Rb<sub>2</sub>Tl<sub>4</sub>H<sub>6</sub>Se<sub>3</sub> (P1) by ML-r²SCAN+rVV10 -> hole mass 0.81 m_e
ordered Zr<sub>0.5</sub>Ti<sub>3.5</sub>Se<sub>3</sub>SN (P3m1) by ML-DFT-r2SCAN -> plasma frequency 1.66 eV
Sn2SiO4 (Aea2) by ML-r²SCAN and r²SCAN+rVV10 -> static permittivity 14.9
(0 0 1) intermetallic BaLaPd<sub>4</sub>Zn<sub>4</sub> surface (P4/mmm) by ML-DFT-r2SCAN -> surface energy 0.66 J/m²
melt-quenched amorphous Si–B–Al–O (26.7 at.% Si, 5.9 at.% B, 2.1 at.% Al and 65.3 at.% O) by ML-r²SCAN+rVV10 (remark: a learned potential made the glass) -> density 2.16 g/cm³
calcium cadmium zinc oxide (CaCdZn<sub>2</sub>O<sub>4</sub>) (I-42m), (1 0 2) face by ML-DFT-r2SCAN -> surface energy 0.94 J/m²
SmPd4Au4 (I4/mmm), (107) surface by ML-DFT-r2SCAN -> work function 4.54 eV
Pm-3m TmMg(110) on Fd-3m CoAl2O4(100) by ML-r²SCAN+rVV10 with HSE06 band edges (remark: this method failed a lab check; 4f levels left out) -> electron barrier 2.31 eV
amorphous Mg27In9Se64 by ML-r²SCAN with HSE06's shift (remark: a learned potential made the glass; this method failed a lab check) -> predicted Tauc gap 2.08 eV
manganese copper sulfide (Mn<sub>3</sub>Cu<sub>2</sub>S) (P4<sub>1</sub>32) by ML-DFT-r2SCAN -> bulk modulus 96 GPa
muriate of potash (KCl) (Pm-3m) by ML-r²SCAN+rVV10 (remark: without LO-TO splitting) -> top optical phonon 127 cm⁻¹
melt-quenched amorphous Si–Ta–Sc–O–N (30.7 at.% Si, 2.8 at.% Ta, 1.8 at.% Sc, 51.7 at.% O and 12.9 at.% N) by an ML model of a learned potential -> density 2.93 g/cm³
CdTe<sub>2</sub>O<sub>4</sub>·3H<sub>2</sub>O (P-1) by ML-r²SCAN+rVV10 -> energy of formation -1.05 eV per atom
film of Li<sub>2</sub>PdO<sub>2</sub>(001) on Sb<sub>2</sub>Te<sub>2</sub>Se(0001) by ML-r²SCAN+rVV10 with HSE06 band edges -> valence offset (film less substrate) -0.77 eV
Cu2MgGeSeS3 (Pmn21) by ML-r²SCAN+rVV10 -> predicted band gap 1.11 eV
monolayer BiOCl on Pb(110) by ML-r²SCAN+rVV10 with HSE06 band edges (remark: this method failed a lab check) -> electron barrier -0.34 eV
ScIrO4 (Fmm2) by ML-DFT-r2SCAN (remark: without LO-TO splitting) -> top optical phonon 735 cm⁻¹
amorphous Si87Sc10Ti3 oxide by ML-DFT-r2SCAN (remark: a learned potential made the glass) -> predicted gap with tail states 4.12 eV
BePtSe3 (111) surface (C2/m, No. 12) by ML-r²SCAN+rVV10 -> surface energy 0.67 J/m²
Mn2Al3Mo3Pt5Rh6 (P-4m2), (100) surface by ML-RPBE -> adsorption energy of N by RPBE -0.79 eV
Co5PdIr4 (P4/mmm) by ML-DFT-r2SCAN -> energy of formation 0.05 eV per atom
(1 0 0) intermetallic Zr<sub>3</sub>NbIr<sub>2</sub> surface (Immm) by ML-DFT-r2SCAN -> surface energy 2.06 J/m²
Sr<sub>3</sub>V<sub>10</sub>Fe<sub>6</sub>W<sub>6</sub>O<sub>52</sub> (P2/c) by ML-PBEsol+U (remark: without LO-TO splitting) -> top optical phonon 987 cm⁻¹
a-HfO<sub>2</sub>/crystalline PtC interface by ML-DFT-r2SCAN (remark: a learned potential made the glass) -> unrelaxed work of separation 1.87 J/m²